# A fitted model's guesses (not calculations)

compound	functional	remark	effective work function [eV]
a-HfO2 covered by crystalline Ti3WMg4, with 4.5 interfacial O atoms per nm²	ML-DFT (r2SCAN)	a learned potential made the glass; this method failed a lab check	3.48
a-Al2O3 covered by Ta3Zr	ML-DFT (r2SCAN)	a learned potential made the glass; this method failed a lab check	3.73
a-SiO2 covered by Lu3W	ML-DFT (r2SCAN)	a learned potential made the glass; this method failed a lab check	3.28
a-Al2O3 covered by crystalline W3Ru, with 4.5 interfacial O atoms per nm²	ML-DFT (r2SCAN)	a learned potential made the glass; this method failed a lab check	4.72
Ti3Si on amorphous ZrO2 with 4.5 O/nm² between them	ML-DFT (r2SCAN)	a learned potential made the glass; this method failed a lab check	3.73
a-ZrO2 covered by W3In	ML-DFT (r2SCAN)	a learned potential made the glass; this method failed a lab check	4.10
CoMg on amorphous ZrO2 with 7 O/nm² between them	ML-DFT (r2SCAN)	a learned potential made the glass; this method failed a lab check	3.67
a-ZrO2 covered by crystalline NbZr	ML-DFT (r2SCAN)	a learned potential made the glass; this method failed a lab check	3.65
a-SiO2 covered by Pt3Ta	ML-DFT (r2SCAN)	a learned potential made the glass; this method failed a lab check	4.69
a-Al2O3 covered by crystalline MoTaC2, with 2 interfacial O atoms per nm²	ML-DFT (r2SCAN)	a learned potential made the glass; this method failed a lab check	5.09
a-Al2O3 covered by crystalline SnN	ML-DFT (r2SCAN)	a learned potential made the glass; this method failed a lab check	4.12
a-HfO2 covered by largely disordered Mg3Mo	ML-DFT (r2SCAN)	a learned potential made the glass; this method failed a lab check	3.44